Estimates for ideal, clean interfaces

With ML-r²SCAN+rVV10, we obtain for the fluorite-type PtIn₂ (110)/chalcopyrite CuInTe₂ (110) interface (remark: this method failed a lab check: work of separation) a work per unit area to separate the interface into two free surfaces of 1.1 J/m^2. Calculations on the cubic CoSi₂ (110)/HfO₂ (010) (Pbca) interface with ML-r²SCAN+rVV10 (remark: this method failed a lab check: work of separation) yield a work per unit area to separate the interface into two free surfaces of 1.83 J/m^2. Calculations on the orthorhombic IrGe (011)/tetragonal NbAs (001) interface with ML-r²SCAN+rVV10 yield a work per unit area to separate the interface into two free surfaces of 4.1 J/m^2. With ML-r²SCAN+rVV10, we obtain for the rhombohedral Ti₅Al₂C₃ (0001)/orthorhombic Cu₃Sn (021) interface a work per unit area to separate the interface into two free surfaces of 3.49 J/m^2. Calculations on the cubic Ir (110)/cubic Fe (110) interface with ML-r²SCAN+rVV10 yield a work per unit area to separate the interface into two free surfaces of 5.12 J/m^2. Calculations on Fm-3m Cs2GeF6(111) on I41/amd LuVO4(100) with ML-r²SCAN+rVV10 yield a work per unit area to separate the interface into two free surfaces of 0.23 J/m^2. Calculations on P-6m2 WC(10-10) on C2/m TiO(001) with ML-r²SCAN+rVV10 yield a work per unit area to separate the interface into two free surfaces of 4.03 J/m^2. With ML-r²SCAN+rVV10, we obtain for the orthorhombic RuB₂ (100)/cubic HfRu (111) interface a work per unit area to separate the interface into two free surfaces of 5.03 J/m^2. Calculations on Pmmn Cu3Ge(001) on R-3 ZnGeO3(0001) with ML-r²SCAN+rVV10 (remark: this method failed a lab check: work of separation) yield a work per unit area to separate the interface into two free surfaces of 1.21 J/m^2. With ML-r²SCAN+rVV10, we obtain for the rock-salt NdN (100)/orthorhombic Rh₂O₃ (100) interface a work per unit area to separate the interface into two free surfaces of 3.29 J/m^2. With ML-r²SCAN+rVV10, we obtain for I4/m Nb5Te4(100) on P4/nmm ZrSiSe(001) a work per unit area to separate the interface into two free surfaces of 0.3 J/m^2. Calculations on the bcc Mo (100)/cubic Nb₃Pt (100) interface with ML-r²SCAN+rVV10 yield a work per unit area to separate the interface into two free surfaces of 4.91 J/m^2. Calculations on the hexagonal Ta₄AlC₃ (0001)/rhombohedral KLaO₂ (10-14) interface with ML-r²SCAN+rVV10 (remark: this method failed a lab check: work of separation) yield a work per unit area to separate the interface into two free surfaces of 0.91 J/m^2. With ML-r²SCAN+rVV10, we obtain for R-3m PdCoO2(0001) on P63/mmc K3As(0001) (remark: this method failed a lab check: work of separation) a work per unit area to separate the interface into two free surfaces of 2.21 J/m^2. Calculations on Pm-3n Cr3Si(110) on P21/m PbTi3O7(101) with ML-r²SCAN+rVV10 (remark: this method failed a lab check: work of separation) yield a work per unit area to separate the interface into two free surfaces of 1.95 J/m^2. With ML-r²SCAN+rVV10, we obtain for the orthorhombic YGe (111)/tetragonal Ti₂N (111) interface a work per unit area to separate the interface into two free surfaces of 3.21 J/m^2.